README: all listed values are machine-learned estimates of what the stated method would give and should not be cited as calculations or measurements. Some random noise has been added.

The ML-predicted r2SCAN meta-GGA value of the interface segregation energy (referenced to the dopant inside the semiconductor, negative if the best interface site attracts it) for the Hf_i defect at the Si(110) face beneath a layer of Ni<sub>3</sub>Ge (Cu3Au type) (remark: an idealized interface) is -3.7 eV.
For the segregation energy per atom (most stable interface position minus a position inside the semiconductor) for a single iron interstitial at the plane of contact between a-Sc<sub>0.8</sub>Y<sub>0.2</sub>O<sub>1.5</sub> and Si(100) (remark: an idealized interface; a learned potential made the glass), the ML-predicted r2SCAN meta-GGA value is about -0.4 eV.
We consider an interstitial boron atom at the buried interface of HfW<sub>2</sub>-covered Si(110) (remark: an idealized interface), for which the ML-predicted r2SCAN meta-GGA dopant segregation energy (positive if the dopant prefers the semiconductor interior to every interface site) is -3.8 eV.
For the segregation energy (best interface site versus semiconductor bulk, negative values favour pile-up) for interstitial aluminum at the interface of Si(100) with an overlayer of Pd<sub>2</sub>As (relaxed from COD 9012381) (remark: an idealized interface), the ML-predicted r2SCAN meta-GGA value is about -2.4 eV.
With the ML-predicted r2SCAN meta-GGA functional, the dopant segregation energy for an extra copper atom between lattice sites at the interface of ZrMo<sub>2</sub> (relaxed from COD 1522745) on SiGe(110) (remark: an idealized interface) works out to -2.3 eV.
